{"compound": "TiTa₄", "space_group": "C2/m", "method": "ML-r2SCAN meta-GGA", "elastic constant (C33) [GPa]": 253}
{"compound": "GaTi₄C₂S", "space_group": "P-6m2", "method": "ML-r2SCAN meta-GGA", "elastic constant (C33) [GPa]": 325}
{"compound": "CaFeGa11", "space_group": "C2/m", "method": "ML-r2SCAN meta-GGA", "elastic constant (C33) [GPa]": 106}
{"compound": "Sr3LaPt24", "space_group": "Cmmm", "method": "ML-r2SCAN meta-GGA", "elastic constant (C33) [GPa]": 319}